At the ML-r2SCAN meta-GGA level, TaYGe in I4/mmm shows a C13 of 57 GPa. At the ML-r2SCAN+U level, SrB3Hf4O12 in P1 shows a C13 of 113 GPa.